According to ML-r²SCAN+rVV10 with HSE06 band edges, the Rh(001)/ThO2(111) (fluorite type) interface has a φBn of 2.83 eV. According to ML-r²SCAN+rVV10 with HSE06 band edges, the Ta(110)/HfSiO4(101) (zircon type) interface has a φBn of 2.74 eV. At the ML-r²SCAN+rVV10 with HSE06 band edges level, the Pt(111)/C(111) (diamond structure) interface shows a φBn of 3.94 eV. According to ML-r²SCAN+rVV10 with HSE06 band edges, the K(110)/MgAl2O4(001) (spinel type) interface has a φBn of 1.53 eV. According to ML-r²SCAN+rVV10 with HSE06 band edges, Ru(0001) on CaF2(111) (fluorite structure) has a φBn of 3.82 eV. According to ML-r²SCAN+rVV10 with HSE06 band edges, Sb(0001) on Y2Si2O7(111) (thortveitite structure) has a φBn of 3.27 eV. According to ML-r²SCAN+rVV10 with HSE06 band edges, the Cu(111)/ZrO2(001) (baddeleyite structure) interface has a φBn of 1.27 eV. At the ML-r²SCAN+rVV10 with HSE06 band edges level, the In(101)/BiOCl(001) (matlockite type) interface shows a φBn of -0.19 eV. At the ML-r²SCAN+rVV10 with HSE06 band edges level, the Ba(110)/MgGa2O4(001) (spinel type) interface shows a φBn of 0.24 eV. At the ML-r²SCAN+rVV10 with HSE06 band edges level, the CuAu(101)/CaTiO3(001) (orthorhombic perovskite type) interface shows a φBn of 0.49 eV. According to ML-r²SCAN+rVV10 with HSE06 band edges, Cu(001) on LaOCl(001) (matlockite structure) has a φBn of 1.57 eV. According to ML-r²SCAN+rVV10 with HSE06 band edges, the Cu3Au(111)/SiO2(110) (rutile structure) interface has a φBn of 3.37 eV. According to ML-r²SCAN+rVV10 with HSE06 band edges, the Mo(110)/TiO2-terminated SrTiO3(001) (cubic perovskite type) interface has a φBn of 0.12 eV. At the ML-r²SCAN+rVV10 with HSE06 band edges level, the Ta(110)/SnO2(101) (rutile type) interface shows a φBn of -0.31 eV. According to ML-r²SCAN+rVV10 with HSE06 band edges, the Li(110)/Li-terminated LiAlO2(101) (γ-LiAlO2 type) interface has a φBn of 1.06 eV. At the ML-r²SCAN+rVV10 with HSE06 band edges level, the Re(0001)/Y2Si2O7(111) (thortveitite type) interface shows a φBn of 2.35 eV.